Surrogate-model predictions for real and hypothetical materials (not first-principles results).

## Nb6 Rh1 W5 (P21/c), (10-2) surface
ML-r²SCAN results
r2SCAN-calculated oxygen adsorption energy ΔE_O: -2.50 eV

## Ga1 La1 Pt2 Si1 (P4/nmm), (101) surface
ML-r²SCAN results
r2SCAN-calculated adsorption energy E_ads for OH: -1.57 eV

## C12 Hf3 La2 Nd4 W3 (I4/m), (100) surface
an ML model of the study of adsorption in HSE06 (starting from r²SCAN's structures) results
HSE06 ΔE_ads(F): -2.46 eV

## In6 Sc1 Ti5 (Immm), (103) surface
ML-BEEF-vdW, on RPBE's structures results
energy of adsorption E_ad of nitrogen at the BEEF-vdW level: -2.01 eV

## CuGe2Ga3 (Cc), (13-3) surface
an ML model of the study of adsorption in HSE06+D4 (starting from r²SCAN's structures) results
ΔE_ads of H (HSE06-D4): -0.30 eV

## Ge4 Pt2 Y3 (C2/m), (10-1) surface
ML-RPBE results
C adsorption energy (RPBE): 2.74 eV

## Au3 Ba2 Sr2 (C2221), (100) surface
ML-r²SCAN results
r2SCAN-calculated hydrogen adsorption energy ΔE_H: -0.55 eV

## Ca1 Ce1 Nb6 O24 Y4 (P-1), (010) surface
ML-r²SCAN results
r2SCAN-calculated adsorption energy E_ads for OH: 1.53 eV

## Al3 Mn1 Nb1 Sc1 (P63mc), (10-13) surface
ML-RPBE results
*OOH adsorption energy ΔE from RPBE: 1.96 eV

## Co1 Ni1 Rh2 (P4/mmm), (110) surface
ML-r²SCAN results
r2SCAN-calculated hydrogen adsorption energy ΔE_H: -0.60 eV

## Mn1 Ni3 Rh3 U1 (P6/mmm), (10-13) surface
ML-RPBE results
H adsorption energy (RPBE): -0.62 eV

## La5 O2 (C2/c), (100) surface
ML-RPBE results
H adsorption energy (RPBE): -0.78 eV

## Ba2 Ir3 (Cmce), (010) surface
ML-RPBE results
*CO adsorption energy ΔE from RPBE: -1.69 eV

## Ca1 N2 O6 Y6 (Fm-3m), (310) surface
ML-r²SCAN results
r2SCAN-calculated fluorine adsorption energy ΔE_F: -3.32 eV

## C6H8Cl3NO (Fmm2), (100) surface
an ML model of the study of adsorption in HSE06 (starting from r²SCAN's structures) results
E_ads of CO (HSE06): -0.12 eV

## Ba3 Si2 Zn4 (C2/m), (510) surface
ML-RPBE results
*CO adsorption energy ΔE from RPBE: -0.78 eV